compound, space group, system, method, remark, formation energy with Fermi level in mid gap [eV]
GaTe (gallium monotelluride), C2/m, "N_Te, in the growth regime where the defect forms most readily", ML-r2SCAN+rVV10 with HSE06 band edges, further charges may be stable, 1.7